Predictions of a model fitted to DFT for real and hypothetical materials (not calculations)

F6SnSrZn (space group P3, No. 143) | ML-r2SCAN | maximum longitudinal piezoelectric modulus e 1.9 C m⁻²
CaO9Ta2Y2 (space group Cmc21, No. 36) | ML-r2SCAN | maximum longitudinal piezoelectric modulus e 1.5 C m⁻²
O12Pb5TaV (space group C2, No. 5) | ML-PBEsol+U | maximum longitudinal piezoelectric modulus e 1.5 C m⁻²
AgBi5O8 (space group F-43m, No. 216) | ML-r2SCAN+rVV10 and r2SCAN | maximum longitudinal piezoelectric modulus e 0.3 C m⁻²
Cd5O12Sc2 (space group C2, No. 5) | ML-PBEsol+U | maximum longitudinal piezoelectric modulus e 0.5 C m⁻²
Ag2AsLiS4 (space group I-42m, No. 121) | ML-r2SCAN and HSE06 | maximum longitudinal piezoelectric modulus e 0.3 C m⁻²
In5O9Sc (space group Cmc21, No. 36) | ML-r2SCAN | maximum longitudinal piezoelectric modulus e 0.3 C m⁻²
Ba2Ca5MnP4Se12S6 (space group Pca21) | ML-r2SCAN+rVV10 and r2SCAN | maximum longitudinal piezoelectric modulus e 0.4 C m⁻²
Ca3S10SnSr10Te4 (space group P212121, No. 19) | ML-r2SCAN+rVV10 and r2SCAN | maximum longitudinal piezoelectric modulus e 0.1 C m⁻²
GaSSeZn (space group Cc, No. 9) | ML-r2SCAN | maximum longitudinal piezoelectric modulus e 0.1 C m⁻²
F6GaKMg (space group P312, No. 149) | ML-r2SCAN | maximum longitudinal piezoelectric modulus e 0.0 C m⁻²
Ca3O9Y4 (space group R3, No. 146) | ML-r2SCAN and HSE06 | maximum longitudinal piezoelectric modulus e 0.7 C m⁻²
B2S4Sr (space group Cc, No. 9) | ML-r2SCAN | maximum longitudinal piezoelectric modulus e 0.5 C m⁻²
CdS2Zn (space group Cm, No. 8) | ML-r2SCAN+rVV10 and r2SCAN | maximum longitudinal piezoelectric modulus e 0.3 C m⁻²
B6BaKO12Y (space group R3, No. 146) | ML-r2SCAN | maximum longitudinal piezoelectric modulus e 0.3 C m⁻²
KNOZr (space group Pca21, No. 29) | ML-r2SCAN | maximum longitudinal piezoelectric modulus e 0.8 C m⁻²
Cu2FeGaS4 (space group P21, No. 4) | ML-r2SCAN+rVV10 and r2SCAN | maximum longitudinal piezoelectric modulus e 0.1 C m⁻²
MoNi3O6 (space group R3, No. 146) | ML-r2SCAN | maximum longitudinal piezoelectric modulus e 1.9 C m⁻²
Bi7S48Sb24Ti (space group Cm, No. 8) | ML-r2SCAN | maximum longitudinal piezoelectric modulus e 1.2 C m⁻²
Ca2MgOP2Sr (space group I4mm, No. 107) | ML-r2SCAN+rVV10 and r2SCAN | maximum longitudinal piezoelectric modulus e 0.9 C m⁻²
Al6GaIn2N9 (space group Cc, No. 9) | ML-r2SCAN | maximum longitudinal piezoelectric modulus e 1.0 C m⁻²
FKO2 (space group C2221, No. 20) | ML-r2SCAN and HSE06 | maximum longitudinal piezoelectric modulus e 0.1 C m⁻²
AsF6FeIn (space group P312, No. 149) | ML-r2SCAN+U and HSE06 | maximum longitudinal piezoelectric modulus e 0.3 C m⁻²
Cd3MgTe4 (space group I-42m, No. 121) | ML-r2SCAN+rVV10 and r2SCAN | maximum longitudinal piezoelectric modulus e 0.1 C m⁻²
Ag2GeSe2Te2Zn (space group C2, No. 5) | ML-r2SCAN | maximum longitudinal piezoelectric modulus e 0.2 C m⁻²
As8Hf4Li7Na (space group Aea2, No. 41) | ML-r2SCAN+rVV10 and r2SCAN | maximum longitudinal piezoelectric modulus e 0.4 C m⁻²
F8Ni2Sr (space group C2, No. 5) | ML-r2SCAN+U and HSE06 | maximum longitudinal piezoelectric modulus e 0.5 C m⁻²
ZnSc2SnO6 (space group R3) | ML-r2SCAN | maximum longitudinal piezoelectric modulus e 1.1 C m⁻²
MnOSb2Sr3 (space group C2, No. 5) | ML-r2SCAN+rVV10 and r2SCAN | maximum longitudinal piezoelectric modulus e 0.7 C m⁻²
ClO2Ti (space group C2221, No. 20) | ML-r2SCAN and HSE06 | maximum longitudinal piezoelectric modulus e 0.2 C m⁻²
CuZn2GaS4 (space group I-42m) | ML-r2SCAN | maximum longitudinal piezoelectric modulus e 0.1 C m⁻²
TaOI3 (space group Pc) | ML-r2SCAN+rVV10 and r2SCAN | maximum longitudinal piezoelectric modulus e 1.5 C m⁻²